rhombohedral BeK2Na2P2 (R-3m) was studied in ML-r2SCAN, where its Tr(κL)/3 of the isotopically pure material at 300 K (BTE, r2SCAN functional) equals 2.19 W/(m K).